ML estimates for known or invented materials:

Calculations on monoclinic KFe$_{2}$F$_{8}$ [Cc, #9] with ML-HSE06 yield a predicted band gap of 2.05 eV. With ML-HSE06, we obtain for YCoMnO5 [P1] a predicted band gap of 2.50 eV. With ML-HSE06, we obtain for triclinic Bi$_{14}$MoO$_{24}$ [P1, #1] a predicted band gap of 3.60 eV. Calculations on triclinic Ba$_{3}$VZn$_{3}$S$_{3}$O$_{4}$ [P$\bar{1}$, #2] with ML-HSE06 yield a predicted band gap of 2.11 eV. Calculations on monoclinic MgZn$_{2}$(AsO$_{4}$)$_{2}$ [P2$_{1}$/c, #14] with ML-HSE06 yield a predicted band gap of 4.79 eV. Calculations on orthorhombic Li$_{4}$Ge$_{6}$Te$_{15}$ [Imm2, #44] with ML-GW (G0W0 from r²SCAN) yield a predicted band gap of 1.21 eV. With ML-DD-RSH-CAM with spin-orbit coupling, we obtain for orthorhombic K$_{4}$Zr$_{2}$Se$_{3}$S$_{3}$ [Cmcm, #63] a predicted band gap of 2.62 eV. Calculations on orthorhombic KUGaGe$_{2}$Cl$_{4}$F$_{9}$ [Imm2, #44] with ML-HSE06 yield a predicted band gap of 3.16 eV. Calculations on Nb4SiTe4 [Pbam] with ML-HSE06 yield a predicted band gap of 0.00 eV. With ML-HSE06, we obtain for Ni3Zn2OsO9 [P-3m1] a predicted band gap of 0.31 eV. With ML-HSE06, we obtain for orthorhombic YTa$_{3}$O$_{9}$ [Pnma, #62] a predicted band gap of 4.46 eV. With ML-HSE06, we obtain for monoclinic NiMn$_{2}$N$_{2}$ [C2/m, #12] a predicted band gap of 0.00 eV. Calculations on YZr2N2 [Immm] with ML-HSE06 yield a predicted band gap of 0.00 eV. With ML-HSE06, we obtain for B2CNdRh2 [No. 139] (remark: 4f levels left out) a predicted band gap of 0.00 eV. Calculations on tetragonal tungsten bronze Ba$_{3}$TiNb$_{4}$O$_{15}$ with ML-HSE06 yield a predicted band gap of 3.71 eV. With ML-HSE06, we obtain for Sc6As2Te3Se [C2/m] a predicted band gap of 0.00 eV.